Estimated by a model fitted to DFT

## cubic YMg(110)/HfO2(010) (Pbca)
surrogate r²SCAN+rVV10 results
remark: this method failed a lab check: work of separation
separation work: 2.29 J m-2

## P63/mmc Ta2AlC(0001) on R-3m Sr3P2O8(0001)
surrogate r²SCAN+rVV10 results
remark: this method failed a lab check: work of separation
separation work: 0.53 J m-2

## Pnnm RuSb2(010) on Imma SiB3(100)
surrogate r²SCAN+rVV10 results
separation work: 2.75 J m-2

## Co2Si-type Ni2Ge(100)/cubic pyrochlore Ca2Ta2O7(100)
surrogate r²SCAN+rVV10 results
remark: this method failed a lab check: work of separation
separation work: 1.12 J m-2

## trigonal Co2AlSi2(0001)/tetragonal MoSi2(001)
surrogate r²SCAN+rVV10 results
separation work: 3.26 J m-2

## Os(0001)–PtSi(111) interface
surrogate r²SCAN+rVV10 results
remark: this method has passed no lab check, and failed one on pairs that react
ideal work of separation (W_sep): 3.75 J m-2

## Fm-3m Pt(111) on Pnma GeSe(100)
surrogate r²SCAN+rVV10 results
remark: this method failed a lab check: work of separation
separation work: 1.81 J m-2

## tetragonal CuAlS2(110)/PuBr3-type DyCl3(021)
surrogate r²SCAN+rVV10 results
separation work: 0.4 J m-2

## P-3m1 Sb2Te(0001) on P-6m2 MoP(0001)
surrogate r²SCAN+rVV10 results
separation work: 2.2 J m-2

## β-Co(111)/Mn5Si3-type Ti5Si3(0001)
surrogate r²SCAN+rVV10 results
separation work: 4.33 J m-2

## cubic SiC2N4(100)/cubic K2PtCl6(100)
surrogate r²SCAN+rVV10 results
separation work: 0.76 J m-2

## cubic TiC(100)/α-V3S(110)
surrogate r²SCAN+rVV10 results
separation work: 4.19 J m-2

## pyrite-type PdAs2(100)/GdFeO3-type SrRuO3(010)
surrogate r²SCAN+rVV10 results
separation work: 1.28 J m-2

## cubic CaTe(100)/cubic CaSe(100)
surrogate r²SCAN+rVV10 results
separation work: 0.33 J m-2

## cubic Mo3Ga(110)/FeSi-type PdGa(110)
surrogate r²SCAN+rVV10 results
separation work: 4.62 J m-2

## Pm-3m ZrRh3(100) on Fd-3m Ge(100)
surrogate r²SCAN+rVV10 results
remark: this method failed a lab check: work of separation
separation work: 4.39 J m-2

## P4/mmm MnGa(001) on Pm-3m BaMoO3(100)
surrogate r²SCAN+rVV10 results
separation work: 3.4 J m-2

## Fm-3m ScN(100) on F-43m SiC(100)
surrogate r²SCAN+rVV10 results
separation work: 2.48 J m-2

## rhombohedral CaPdF6(01-12)/rhombohedral CaPtF6(01-12)
surrogate r²SCAN+rVV10 results
separation work: 0.88 J m-2

## pyrite-type PdAs2(111)/hexagonal Zr(0001)
surrogate r²SCAN+rVV10 results
separation work: 3.72 J m-2

## body-centered cubic Li(110)/orthorhombic CoB(001)
surrogate r²SCAN+rVV10 results
separation work: 2.64 J m-2

## hexagonal ZrB2(10-11)/cubic Si(110)
surrogate r²SCAN+rVV10 results
remark: this method failed a lab check: work of separation
separation work: 2.8 J m-2

## face-centered cubic Al(100)/body-centered cubic W(111)
surrogate r²SCAN+rVV10 results
separation work: 4.42 J m-2

## Ca(001)–B-terminated YB2(0001) interface
surrogate r²SCAN+rVV10 results
remark: this method has passed no lab check, and failed one on pairs that react
ideal work of separation (W_sep): 3.66 J m-2

## MgCu2-type ZrW2(110)/monoclinic Pt5Se4(001)
surrogate r²SCAN+rVV10 results
separation work: 3.19 J m-2

## tetragonal CuGaS2(110)/pyrochlore-type La2Zr2O7(110)
surrogate r²SCAN+rVV10 results
separation work: 0.8 J m-2

## tetragonal YSi2(001)/tetragonal XeF2(101)
surrogate r²SCAN+rVV10 results
remark: this method failed a lab check: work of separation
separation work: 2.79 J m-2

## B2 NdHg(110)/tetragonal FePt(001)
surrogate r²SCAN+rVV10 results
separation work: 3.32 J m-2

## tetragonal NiF2(100)/cubic CaS(100)
surrogate r²SCAN+rVV10 results
separation work: 0.52 J m-2

## tetragonal Co2B(110)/face-centered cubic Pt(100)
surrogate r²SCAN+rVV10 results
separation work: 4.73 J m-2

## Rh(001)–SrMoO3(110) interface
surrogate r²SCAN+rVV10 results
remark: this method has passed no lab check, and failed one on pairs that react
ideal work of separation (W_sep): 2.59 J m-2

## P63/mmc Ti(0001) on R-3 BaSnF6(01-12)
surrogate r²SCAN+rVV10 results
remark: this method failed a lab check: work of separation
separation work: 3.41 J m-2